Machine-learning estimates, not calculations

{"formula": "3C-SiC", "case": "Si-site Mo with an adjacent Si vacancy, q = -2", "xc": "ML-estimated r2SCAN", "migration barrier [eV]": 4.17}